At the ML-r²SCAN level, CaAl₂Sb₂Se₇ (#148) (temperature: 300) shows an isotope-pure κph at T = 300 K, averaged over directions (BTE, r2SCAN) of 1.4 W/m·K.

At the ML-r2SCAN+rVV10 level, C2H4CdN8O2 (P-1) shows a hole effective mass mp* of 6 m_0.

At the ML-HSE level, YbBPO5 (P3221) shows an estimated band gap of 3.3 eV.

At the ML-r²SCAN level, AlN(101̄0) with a RuO₂ overlayer shows a γ_int of -1.4 J/m2.

At the ML-HSE level, Si₃₁W₂C₃₃ (#8) shows an estimated band gap of 1.5 eV.

At the ML-r²SCAN level, Ba2Ra4H3Cl3O18 (Cc) shows an effective mass of electrons of 0.8 m_0.

According to ML-r2SCAN+rVV10, Ba2LaYIn3Te5 (P1) has a shear modulus of elasticity of 18 GPa.

At the ML-r2SCAN+rVV10 level, RbNpTe₂ (#166) shows an effective mass of electrons of 0.4 m_0.

According to ML-HSE, a (101̄0)-oriented SmAlCO surface (#186) (from the bulk band edges) (remark: 4f levels left out) has an E_vac − E_VBM of 4.0 eV.

According to ML-HSE, NiPt₄ (#87) has an estimated band gap of 0.0 eV.

According to ML-r²SCAN, the (001) surface of CaV(BO3)2 (P-1) (from the bulk band edges) has an E_vac − E_VBM of 4.1 eV.

At the ML-r2SCAN with HSE06 band edges level, Sr on Rb's site in RbAg3Te2 (C2/m) (remark: further charges may be stable) shows an acceptor ionization energy (0/-1) of 1.1 eV.

At the ML-r2SCAN+rVV10 level, ML ZrS₃/Pd(111) shows an ideal work of separation (unrelaxed) of 1.8 J/m2.

At the ML-HSE level, CsAgIrCl₆ (#5) shows an estimated band gap of 0.9 eV.

At the ML-r²SCAN level, BiP2O6F (P21/m) shows a hole effective mass mp* of 2.5 m_0.

At the ML-r²SCAN level, Ge(001) with a Mo₂B overlayer shows a γ_int of 1.6 J/m2.